# Surrogate-model predictions for materials that may not exist

Calculations on the interface between Co (0001) and NbSi2 (0001) with ML-r2SCAN+rVV10 (remark: this method failed a lab check) yield a work of separation W_sep of 4.51 J/m2.

With ML-r2SCAN+rVV10, we obtain for the interface between Ni (001) and Ti-terminated Ti2SC (0001) (remark: this method failed a lab check) a work of separation W_sep of 5.13 J/m2.

Calculations on the interface between CuAu (101) and ZrSi (111) with ML-r2SCAN+rVV10 (remark: this method failed a lab check) yield a work of separation W_sep of 2.66 J/m2.

Calculations on Ru(0001) on YSi(010) (CrB structure) with ML-r2SCAN+rVV10 (remark: this method failed a lab check) yield a work of separation W_sep of 3.14 J/m2.

With ML-r2SCAN+rVV10, we obtain for Tl(0001) on TiB(210) (FeB structure) (remark: this method failed a lab check) a work of separation W_sep of 1.63 J/m2.

With ML-r2SCAN+rVV10, we obtain for Pb(001) on TiO2(110) (rutile structure) (remark: this method failed a lab check) a work of separation W_sep of 0.79 J/m2.

Calculations on the interface between Rh (001) and SnO2 (101) with ML-r2SCAN+rVV10 (remark: this method failed a lab check) yield a work of separation W_sep of 2.41 J/m2.

With ML-r2SCAN+rVV10, we obtain for the interface between Rh (111) and C49-structured TiSi2 (010) (remark: this method failed a lab check) a work of separation W_sep of 4.84 J/m2.

With ML-r2SCAN+rVV10, we obtain for Ta(110) on Mo2B(101) (CuAl2 structure) (remark: this method failed a lab check) a work of separation W_sep of 5.25 J/m2.

With ML-r2SCAN+rVV10, we obtain for the interface between Pd (111) and Zr-terminated CaZrO3 (010) (remark: this method failed a lab check) a work of separation W_sep of 1.50 J/m2.

With ML-r2SCAN+rVV10, we obtain for RuAl(110) on PbWO4(101) (scheelite structure) (remark: this method failed a lab check) a work of separation W_sep of 0.78 J/m2.

Calculations on V(110) on CaSnO3(001) (orthorhombic perovskite structure) with ML-r2SCAN+rVV10 (remark: this method failed a lab check) yield a work of separation W_sep of 4.20 J/m2.

With ML-r2SCAN+rVV10, we obtain for the interface between In (101) and Ti2N (101) (remark: this method failed a lab check) a work of separation W_sep of 2.33 J/m2.

With ML-r2SCAN+rVV10, we obtain for the interface between Zr (0001) and B-terminated TiB2 (0001) (remark: this method failed a lab check) a work of separation W_sep of 6.27 J/m2.

With ML-r2SCAN+rVV10, we obtain for Pd(111) on TiO2(101) (anatase structure) (remark: this method failed a lab check) a work of separation W_sep of 0.95 J/m2.

With ML-r2SCAN+rVV10, we obtain for the interface between Pt (001) and Nb-terminated Nb2AlC (0001) (remark: this method failed a lab check) a work of separation W_sep of 6.30 J/m2.

With ML-r2SCAN+rVV10, we obtain for Na(110) on Si-ended Mo5Si3(110) (W5Si3 structure) (remark: this method failed a lab check) a work of separation W_sep of 1.33 J/m2.

Calculations on the interface between Ga (010) and HfC (001) with ML-r2SCAN+rVV10 (remark: this method failed a lab check) yield a work of separation W_sep of 1.89 J/m2.

With ML-r2SCAN+rVV10, we obtain for the interface between Ni (111) and Mo2C (111) (remark: this method failed a lab check) a work of separation W_sep of 3.81 J/m2.

With ML-r2SCAN+rVV10, we obtain for the interface between Cd (0001) and C-terminated Ti3AlC (111) (remark: this method failed a lab check) a work of separation W_sep of 1.86 J/m2.

With ML-r2SCAN+rVV10, we obtain for Pb(001) on LiYF4(101) (scheelite structure) (remark: this method failed a lab check) a work of separation W_sep of 0.24 J/m2.

With ML-r2SCAN+rVV10, we obtain for the interface between Al (111) and Al-terminated Ti3AlC2 (0001) (remark: this method failed a lab check) a work of separation W_sep of 2.16 J/m2.

With ML-r2SCAN+rVV10, we obtain for the interface between CuZn (110) and Ti2N (110) (remark: this method failed a lab check) a work of separation W_sep of 3.02 J/m2.

Calculations on the interface between Ru (0001) and B-terminated HfB2 (0001) with ML-r2SCAN+rVV10 (remark: this method failed a lab check) yield a work of separation W_sep of 5.50 J/m2.